Predictions of a model fitted to DFT for real and hypothetical materials:

ML-r2SCAN+rVV10 run on Li4Y3ScF16 (I41/a) finished: shear modulus = 37.1 GPa
ML-DFT (r2SCAN) run on SnIn4 (I4/mmm), (110) facet finished: surface energy = 0.34 J/m²
ML-DFT (r2SCAN) run on amorphous (SiO2)0.773(Ta2O5)0.117(Al2O3)0.11 (remark: a learned potential made the glass) finished: formation energy = -2.94 eV/atom
ML-DFT (r2SCAN) run on crystalline Nb3Al electrode on HfO2 (remark: a learned potential made the glass; this method failed a lab check) finished: effective work function = 3.76 eV
ML-DFT (r2SCAN) run on V2MoRh (P4/mmm) finished: plasma frequency = 4.53 eV
ML-r2SCAN+rVV10 run on Y2SiAtBr (P1) finished: hole mass = 1.15 m_e
ML-r2SCAN+rVV10 run on Mo3Sb6As (I4/mmm) finished: formation energy = -0.02 eV per atom
ML-r2SCAN+rVV10 run on ordered Rb0.5K0.5GaO2 (Pbca) finished: formation energy = -2.07 eV per atom